Machine-learning estimates, not calculations

P-6m2 LiPd(0001) on C2/m Pt3Si(110) by ML-r2SCAN+rVV10 => work of separation 3.44 J/m²